monoclinic TeGa4Ge2 in No. 15 was studied in ML-r2SCAN, where its width of hyperbolic range equals 0.000 eV.
Within ML-r²SCAN+U+rVV10, monoclinic Si6H13Cl2Fe2NO11 in No. 9 is found to have an elastic constant (C11) of 44 GPa.
orthorhombic SrMgSn in No. 62 was studied in ML-r2SCAN, where its electron Frohlich coupling equals 0.347.
SnTeSe in C2/m was studied in ML-r²SCAN+rVV10, where its formation energy with spin-orbit coupling equals -0.28 eV/atom.
orthorhombic Sb2SiSe4 in No. 62 was studied in ML-r2SCAN, where its elastic constant (C11) equals 32 GPa.
orthorhombic KLi6F5 in No. 63 was studied in ML-r²SCAN+rVV10, where its elastic constant (C66) equals 20.3 GPa.
trigonal Ta2Au2Ga2C in No. 164 was studied in ML-r2SCAN, where its states at Fermi level equals 0.316 per eV per atom.
orthorhombic Ti3MoN in No. 63 was studied in ML-r2SCAN, where its elastic constant (C33) equals 327 GPa.
GeMoS2O2 in Pmn21 was studied in ML-PBEsol+U, where its reflectance below the gap equals 0.210.
Within ML-r2SCAN, BeCoAl in P21/m is found to have a log moment slope with log volume of 3.88.
Within ML-r2SCAN, the (10-11) surface of rhombohedral FeTi2(PPd4)3 in No. 167 is found to have a tensile surface stress averaged over directions of 1.27 N/m.
Al on S's site in ZnAl2P2S in Imm2 (in the growth that favours it most) was studied in ML-r²SCAN+rVV10 with HSE06 band edges (remark: further charges may be stable), where its formation energy with Fermi level at valence band top (charge 0) equals 3.87 eV.